Surrogate-model predictions

Task: estimate the surrogate r²SCAN+rVV10 result for Bi2Te3 (0001) [R-3m] on top of In6S7 (101) [P21/m].
Answer: separation work 0.23 J/m^2

Task: estimate the surrogate r²SCAN+rVV10 result for Fd-3m ScNi2(110) on Pnnm PtGe2(110).
Answer: separation work 3.25 J/m^2

Task: estimate the surrogate r²SCAN+rVV10 result for Pt3Si (11-1) [C2/m] on top of LaAlO3 (110) [Pm-3m] (remark: this method failed a lab check: work of separation).
Answer: separation work 1.45 J/m^2

Task: estimate the surrogate r²SCAN+rVV10 result for Na2Te (111) [Fm-3m] on top of WSe2 (0001) [P63/mmc].
Answer: separation work 0.27 J/m^2

Q: What does surrogate r²SCAN+rVV10 give for Ta (110) [Im-3m] on top of Ti3Se4 (10-10) [P63/m]?
A: The separation work is 2.19 J/m^2.

Q: What does surrogate r²SCAN+rVV10 give for P-62m TaN(10-11) on Fm-3m Rh(110)?
A: The separation work is 3.89 J/m^2.

Q: What does surrogate r²SCAN+rVV10 give for PrMg2 (110) [Fd-3m] on top of BaNb7O9 (001) [P4/mmm]?
A: The separation work is 1.85 J/m^2.

Task: estimate the surrogate r²SCAN+rVV10 result for Pt6Si5 (001) [P21/m] on top of Pd5B2 (100) [C2/c].
Answer: separation work 3.41 J/m^2